formula & space group & method & predicted band gap with spin-orbit coupling [eV] \\
\hline
HMgNpF6 & #163 & ML-r2SCAN+U & 2.15 \\
intermetallic Sc2CdBiGa & #7 & ML-HSE06 & 0.01 \\
La8Y4Ge3As6Pt3 & #75 & ML-HSE06 & 0.00 \\
AgGaZnSeS2 & #9 & ML-HSE06 & 1.97 \\